Machine-learning estimates, not calculations

compound; functional; remark; work of separation [J/m²]
I4/mcm CuAl₂(110)/Pnma SrNbO₃(010); ML-r2SCAN+rVV10; -; 1.92
I4/mmm In(101)/Fm-3m GeTe(100); ML-r2SCAN+rVV10; this method failed a lab check: work of separation; 0.66
I4/m Ti₅Se₄(110)/Pm-3m MgPd(110); ML-r2SCAN+rVV10; -; 1.26
P4₂/mmc PtS(101)/Fm-3m BaO(100); ML-r2SCAN+rVV10; -; 0.51
Fm-3m Rh(111)/Im-3m Mo(110); ML-r2SCAN+rVV10; -; 5.58
Pm-3m NiAl(110)/I4₁/amd ThSiO₄(100); ML-r2SCAN+rVV10; this method failed a lab check: work of separation; 1.02
R-3m Bi2Te3(0001) on P-3m1 BaMg2As2(0001); ML-r2SCAN+rVV10; -; 0.54
P6₃/mcm Ta₅N₆(10-10)/Pm-3m HfRu(100); ML-r2SCAN+rVV10; -; 4.35
I4/mmm SrGa₄(101)/Pnma Sr₂Ge(010); ML-r2SCAN+rVV10; this method failed a lab check: work of separation; 1.74
P-62m CaAgP(0001)/Fm-3m Rb₂PtCl₆(111); ML-r2SCAN+rVV10; -; 0.94
I4/mmm La₂BiO₂(101)/Fd-3m TiW(111) [bcc (111)]; ML-r2SCAN+rVV10; -; 2.59
I-4 ZnGa₂Se₄(100)/Fd-3m MgIn₂S₄(100); ML-r2SCAN+rVV10; -; 0.39
P-4m2 InGaP₂(100) [zincblende (110)]/Immm LiC(011); ML-r2SCAN+rVV10; -; 0.55
I4₁/amd BaCu₂O₂(100)/R-3m Bi₂Te₃(0001); ML-r2SCAN+rVV10; -; 0.55
Fd-3m LaPt₂(110)/Pnma Ir₂Si(001); ML-r2SCAN+rVV10; -; 3.53
Pm-3m SrMnO₃(110)/P-43m Cu₃NbSe₄(110); ML-r2SCAN+rVV10; -; 0.93
Fm-3m ThN(100)/Fm-3m Li₂Te(110); ML-r2SCAN+rVV10; this method failed a lab check: work of separation; 0.7
P6/mmm NbAu₂(11-20)/R-3m RbDyO₂(10-11); ML-r2SCAN+rVV10; this method failed a lab check: work of separation; 1.21
Pbca HfO₂(001)/Fm-3m PbS(110); ML-r2SCAN+rVV10; -; 0.55
P6₃mc MoN(11-20)/Pm-3m YPd₃(111); ML-r2SCAN+rVV10; -; 3.42
P6₃mc MoN(10-10)/Pm-3m TaIr₃(100); ML-r2SCAN+rVV10; -; 5.45
C2/m Lu₂Si₂O₇(010)/I-42d AgGaSe₂(110); ML-r2SCAN+rVV10; -; 0.93
Pm-3m RuAl(110)/Imma Zn₂SnO₄(001) [spinel (100)]; ML-r2SCAN+rVV10; this method failed a lab check: work of separation; 1.95
Pm-3m VIr3(100) on Pnma BeAl2O4(101); ML-r2SCAN+rVV10; this method failed a lab check: work of separation; 2.31
Pm-3m TiRu(111)/Pnma Sr₂Sn(100); ML-r2SCAN+rVV10; this method failed a lab check: work of separation; 2.08
I4/mmm Pt2Si(101) on Fm-3m CaSe(100); ML-r2SCAN+rVV10; this method failed a lab check: work of separation; 0.96
P6₃/mmc Tm(10-10)/P-3m1 MgAl₂C₂(0001); ML-r2SCAN+rVV10; this method failed a lab check: work of separation; 2.04
P-62m Pd₂Ge(10-10)/P-3m1 BaMg₂Sb₂(0001); ML-r2SCAN+rVV10; this method failed a lab check: work of separation; 1.57
film of Ni(001) on 4H-type SiC(11−20); ML-r2SCAN+rVV10; this method failed its lab check; 3.84
Fm-3m LaMg₃(100)/Fm-3m Ag(100); ML-r2SCAN+rVV10; -; 1.96
P4₂/mnm TaO₂(100)/I4₁md NbP(101); ML-r2SCAN+rVV10; -; 1.45
R-3m KNdTe₂(10-11)/Pc Ag₂ZnSiO₄(010); ML-r2SCAN+rVV10; -; 0.85